RuAl(110) on BaO-ended BaZrO3(001) (cubic perovskite structure)
functional: ML-r2SCAN+rVV10 with HSE06 band edges
n-type Schottky barrier: 1.66 eV

(10-12)-oriented LaHg2 surface in P6/mmm
functional: ML-r²SCAN
electron work function: 3.14 eV

(011)-oriented Sc3ZnN surface in Cmcm
functional: ML-r²SCAN
γ_surf: 1.46 J m⁻²

AuCu on a BAs (110) substrate
functional: ML-r²SCAN
interfacial energy: 1.32 J m⁻²